Surrogate-model predictions

rhombohedral Ni3Se2(01-12)/cubic ZrB12(110) by ML-estimated r2SCAN+rVV10 => ideal work of separation (W_sep) 1.82 J/m2
tetragonal Ta2Se(001)/chalcopyrite MgGeAs2(110) by ML-estimated r2SCAN+rVV10 (remark: this method failed a lab check: work of separation) => ideal work of separation (W_sep) 0.32 J/m2
P63/mmc Ru(0001) on R-3 La4Ti3O12(01-12) by ML-estimated r2SCAN+rVV10 (remark: this method failed a lab check: work of separation) => ideal work of separation (W_sep) 1.27 J/m2
hexagonal BaAg5(0001)/face-centered cubic Pt(110) by ML-estimated r2SCAN+rVV10 => ideal work of separation (W_sep) 3.23 J/m2
hexagonal Nb4AlC3(0001)/tetragonal ZrH2(101) by ML-estimated r2SCAN+rVV10 => ideal work of separation (W_sep) 2.99 J/m2
P-6m2 WC(10-10) on I41/amd Mo2N(101) by ML-estimated r2SCAN+rVV10 => ideal work of separation (W_sep) 5.26 J/m2
NaCl-type ThP(100)/hexagonal C(0001) by ML-estimated r2SCAN+rVV10 => ideal work of separation (W_sep) 0.39 J/m2
trigonal Sc2C(0001)/rhombohedral RbErO2(10-14) by ML-estimated r2SCAN+rVV10 (remark: this method failed a lab check: work of separation) => ideal work of separation (W_sep) 1.34 J/m2
rhombohedral CuInO2(11-20)/matlockite-type NdOCl(001) by ML-estimated r2SCAN+rVV10 => ideal work of separation (W_sep) 0.57 J/m2
hexagonal ZrNi3(10-10)/cubic TiN(100) by ML-estimated r2SCAN+rVV10 => ideal work of separation (W_sep) 2.6 J/m2
orthorhombic Ni2Si(101)/cubic PbSe(111) by ML-estimated r2SCAN+rVV10 (remark: this method failed a lab check: work of separation) => ideal work of separation (W_sep) 1.27 J/m2
cubic SrPd2(111)/B1 MgO(100) by ML-estimated r2SCAN+rVV10 (remark: this method failed a lab check: work of separation) => ideal work of separation (W_sep) 0.68 J/m2
Cmcm Pd3Te2(010) on P4/mmm CoPt(100) by ML-estimated r2SCAN+rVV10 => ideal work of separation (W_sep) 3.28 J/m2
B2 TbZn(110)/trigonal Cs2PtC2(11-20) by ML-estimated r2SCAN+rVV10 (remark: this method failed a lab check: work of separation) => ideal work of separation (W_sep) 1.22 J/m2
CrB-type TaB(001)/tetragonal Ta2Ni(110) by ML-estimated r2SCAN+rVV10 => ideal work of separation (W_sep) 5.85 J/m2
CsCl-type TiRe(111)/CsCl-type TiTc(110) by ML-estimated r2SCAN+rVV10 => ideal work of separation (W_sep) 5.03 J/m2
Cmc21 Rb2Se3(110) on P-3m1 CaI2(0001) by ML-estimated r2SCAN+rVV10 => ideal work of separation (W_sep) 0.16 J/m2
rhombohedral As(0001)/cubic LaNi2(111) by ML-estimated r2SCAN+rVV10 => ideal work of separation (W_sep) 1.72 J/m2
cubic LaSe(100)/tetragonal Hf5Te4(110) by ML-estimated r2SCAN+rVV10 => ideal work of separation (W_sep) 0.84 J/m2
rutile-type RuO2(100)/tetragonal PdHg(101) by ML-estimated r2SCAN+rVV10 => ideal work of separation (W_sep) 1.06 J/m2
orthorhombic ZrSi(001)/rhombohedral Pt2Te3(0001) by ML-estimated r2SCAN+rVV10 => ideal work of separation (W_sep) 1.25 J/m2
tetragonal V8N(100)/MAX-phase Zr2InN(0001) by ML-estimated r2SCAN+rVV10 => ideal work of separation (W_sep) 4.46 J/m2
cubic SrTiO3(110)/cubic Rb2S(110) by ML-estimated r2SCAN+rVV10 => ideal work of separation (W_sep) 0.78 J/m2
C54 RuAl2(111)/trigonal Te(10-10) by ML-estimated r2SCAN+rVV10 => ideal work of separation (W_sep) 1.68 J/m2
orthorhombic CdP2(100)/olivine-type BeAl2O4(101) by ML-estimated r2SCAN+rVV10 => ideal work of separation (W_sep) 1.05 J/m2
Cu(001) on TiSi2(001) (C49 structure) by ML-estimated r2SCAN+rVV10 (remark: this method has passed no lab check, and failed one on pairs that react) => separation work 2.98 J/m2
cubic NbC(100)/GdFeO3-type SrRuO3(010) by ML-estimated r2SCAN+rVV10 => ideal work of separation (W_sep) 2.08 J/m2
tetragonal Y2BiO2(001)/zircon-type HfSiO4(101) by ML-estimated r2SCAN+rVV10 (remark: this method failed a lab check: work of separation) => ideal work of separation (W_sep) 1.61 J/m2
tetragonal TiGa3(001)/cubic Fe4N(110) by ML-estimated r2SCAN+rVV10 => ideal work of separation (W_sep) 3.26 J/m2
cubic MgPd(110)/TiO2(110) (P4_2/mnm) by ML-estimated r2SCAN+rVV10 (remark: this method failed a lab check: work of separation) => ideal work of separation (W_sep) 1.4 J/m2
Pt(001)/VB(101) (CrB type) by ML-estimated r2SCAN+rVV10 (remark: this method has passed no lab check, and failed one on pairs that react) => separation work 4.87 J/m2
fcc Cu(100)/cubic MgPd(100) by ML-estimated r2SCAN+rVV10 => ideal work of separation (W_sep) 3.06 J/m2